ML-r2SCAN with hybrid band edges gives the amorphous Pr0.6Si0.4O1.7/ML WS2 interface (remark: a learned potential made the glass; this method failed a lab check; 4f levels left out) a conduction-band edge of Pr0.6Si0.4O1.7 above that of WS2 of 3.06 eV.

ML-r2SCAN gives Nb2Ba3O8 (001) (space group C2/m) an E_vac − E_VBM of 4.70 eV.

ML-r2SCAN predicts that Rh3Ag3YLaBa6 (space group I-4m2) has a formation enthalpy of -0.28 eV atom⁻¹.

ML-r2SCAN with HSE06's shift gives amorphous Ba48Pb45Bi7 oxide (remark: a learned potential made the glass; this method failed a lab check) an estimated optical band gap E_g from the Tauc plot of 2.55 eV.

ML-r2SCAN predicts that VTiO4 (space group P4/mmm) has an incompressibility of 242 GPa.

ML-r2SCAN with HSE06 band edges gives interstitial oxygen (O(i)) in AmAl2LaO6 (space group Imm2) (in the growth that favours it most) (remark: further charges may be stable) a midgap formation energy of 3.23 eV.

ML-r2SCAN with HSE06 band edges gives Cl vacancy in AuSeCl (space group R-3) (remark: further charges may be stable) a (1+/0) donor level above the valence band of 0.91 eV.

ML-r2SCAN gives aluminium monoxycarbide (space group P-4m2) (remark: without LO-TO splitting) a top zone-centre optical mode of 800 1/cm.

ML-r2SCAN and r2SCAN+rVV10 predicts that HgGa9Sr2Sb14P (space group Imm2) has an electronic contribution to the dielectric constant of 16.4.

ML-r2SCAN predicts that Ag7BaF12 (space group Cm) has an estimated bandgap energy of 0.03 eV.

ML-DD-RSH-CAM with spin-orbit coupling predicts that RbLuSe2 (space group Ibam) has an estimated bandgap energy of 3.38 eV.

ML-r2SCAN+rVV10 with HSE06 band edges gives the Rh(111)/Sn-terminated CaSnO3(010) interface an n-SBH of 1.71 eV.